Rough figures, taken from calculations and perturbed at random

- monoclinic HfO2 (P21/c), Ba on Hf's site next to S on O's site: approximate HSE06 (remark: Ba_Hf–S_O(+4) may not be converged) (4+/2+) defect level above the top of the valence band 1.53 eV
- 4H-silicon carbide (No. 186), Sc–Mg complex (ScSi–MgSi): approximate HSE06 (2-/3-) defect level above the top of the valence band 1.68 eV